rhombohedral Li₂Gd₄Ti₃O₁₄ (space group R3̄) was studied in ML-DFT-r2SCAN, where its optical polarizability equals 36.8 Å³ per formula unit. Within ML-DFT-r2SCAN, rhombohedral Ti₁₁Mn₃FeB₂₄ (space group R3̄m) is found to have a net spin moment of 0.001 μ_B/atom. orthorhombic Pr₂PdSnO₇ (space group Imma) was studied in ML-DFT-r2SCAN, where its atomic volume equals 13.3 Å^3/atom. Within ML-DFT-r2SCAN, monoclinic Y₃Cu₂Ga₄ (space group C2/m) is found to have a reflectivity at the dip of 36.2 %.